crystal; symmetry; case; functional; remark; result
Ba2YMn3O7; Pmm2; -; ML-r2SCAN+U; -; volume-normalized absorption cross section of a small nanosphere in water (700–1350 nm) 9 μm²/μm³
Ba2BiTe; Cmcm; -; ML-r2SCAN+rVV10; -; root-mean-square Fermi velocity 4.0 ×10⁵ m/s
CsKCaCl4; P-1; -; ML-r2SCAN+rVV10; -; m_h* (DOS) 8 m₀
Hf4Al12In6Co3N2; Fmm2; -; ML-r2SCAN; -; interband ε_2 at 5 eV 10
CaTiO3; I4/mmm; -; ML-r2SCAN; -; frequency of the strongest IR mode 118 cm^-1
ordered Mg0.5Cd0.5Se; P-4m2; -; ML-HSEsol, of the electrons alone, at long wavelengths; -; birefringence magnitude 0.01
Zr2AlSn2Bi3O14; C2/c; T = 300 K; ML-r2SCAN; -; κ_L,c 1.8 W/m·K
Th2NbIn; P4/mmm; -; ML-r2SCAN; -; smallest eigenvalue of the unscreened plasma frequency tensor 3.8 eV
Na3Mg6Sb7Se9O7; P-1; -; ML-r2SCAN+rVV10; -; universal anisotropic index 2.2
Y2WCrSi2C; Cm; -; ML-r2SCAN; -; DOS at E_F with SOC 0.30 per eV per atom
ScInBi; I4/mmm; -; ML-r2SCAN+rVV10; -; DOS at E_F with SOC 0.42 per eV per atom
NiPtAgIn; I-4m2; -; ML-r2SCAN; -; reflectance at 650 nm 60 %
La2PdZn; Pmm2; -; ML-r2SCAN; -; position of the lowest plasmon resonance 11 eV
pseudobrookite Sc2TiO5; -; -; ML-DD-r2SCANH with spin-orbit coupling; -; DD-r²SCANH E_g(min. direct) − E_g(fundamental) 0.07 eV
C5H4ScBr2O5; P-1; -; ML-r2SCAN + spin-orbit coupling; -; E_g (r2SCAN+SOC) 3.2 eV
BeNiO2; P2/m; -; ML-HSE06; -; predicted direct gap E_g^dir 4.3 eV
HoSiP; Cmmm; -; ML-r2SCAN; -; visible light transmittance of a 10 nm film 36 %
Cu (001)/LaOCl (001) stack; -; -; ML-r2SCAN+rVV10; this method failed a lab check; contact angle θ 140 degrees
Mg3TeSe2; Immm; -; ML-r2SCAN+rVV10 shifted to the HSE06 gap; -; long-wavelength limit of the optical refractive index n_∞ 2.5
LaInGe2; Pnma; -; ML-r2SCAN; -; solar energy absorption of an opaque layer 41 %
Y3RuO; Cmm2; -; ML-r2SCAN; -; N(E_F) 0.53 per eV per atom
BaIr2Ga5; Immm; -; ML-r2SCAN; -; bulk modulus (K) 57 GPa
BaNi2(PO4)3; R-3c; -; ML-r2SCAN; -; Weiss temperature 289 K
Sc3Sr2Zn3; P-62m; -; ML-r2SCAN; -; L* (CIELAB colour) 77